At the ML-DFT (r2SCAN) level, Cu₂Sn (Pnma) shows a lowest unscreened intraband plasma energy over electric-field directions of 6.17 eV.
At the ML-DFT (r2SCAN) level, Au4SnSb3 (Imm2) shows a lowest unscreened intraband plasma energy over electric-field directions of 5.45 eV.
At the ML-DFT (r2SCAN) level, Ag₂BaNi₅ (Immm) shows a lowest unscreened intraband plasma energy over electric-field directions of 3.10 eV.
At the ML-DFT (r2SCAN) level, IrMg₂Sc (Cmcm) shows a lowest unscreened intraband plasma energy over electric-field directions of 3.63 eV.
According to ML-DFT (r2SCAN), La₂RuSn (P2₁/m) has a lowest unscreened intraband plasma energy over electric-field directions of 1.92 eV.
At the ML-DFT (r2SCAN) level, Au₂₀Ca₅La₅Mg₆Zr₄ (R3̄m) shows a lowest unscreened intraband plasma energy over electric-field directions of 2.34 eV.
At the ML-DFT (r2SCAN) level, ordered In₀.₅Ga₀.₅ (Pmmn) shows a lowest unscreened intraband plasma energy over electric-field directions of 9.28 eV.
According to ML-DFT (r2SCAN), InPd₆Sn₂ (C2/m) has a lowest unscreened intraband plasma energy over electric-field directions of 5.17 eV.
According to ML-DFT (r2SCAN), Hf₂La₃MgRh₄ (P4̄m2) has a lowest unscreened intraband plasma energy over electric-field directions of 2.55 eV.
According to ML-DFT (r2SCAN), CuSrTe₄ (Immm) has a lowest unscreened intraband plasma energy over electric-field directions of 1.19 eV.
At the ML-DFT (r2SCAN) level, Bi₂CrPd₃Rh (Imma) shows a lowest unscreened intraband plasma energy over electric-field directions of 2.68 eV.
At the ML-DFT (r2SCAN) level, AlHoIr (P6̄2m) shows a lowest unscreened intraband plasma energy over electric-field directions of 2.80 eV.
At the ML-DFT (r2SCAN) level, Rh₃Zn₂Zr₂ (C2/m) shows a lowest unscreened intraband plasma energy over electric-field directions of 3.52 eV.
At the ML-DFT (r2SCAN) level, CaGaMgSr (R3m) shows a lowest unscreened intraband plasma energy over electric-field directions of 2.71 eV.
At the ML-DFT (r2SCAN) level, Hf5In4Pt (P4/mmm) shows a lowest unscreened intraband plasma energy over electric-field directions of 2.57 eV.
According to ML-DFT (r2SCAN), Cu₂ZnZr₃ (P4/mmm) has a lowest unscreened intraband plasma energy over electric-field directions of 2.80 eV.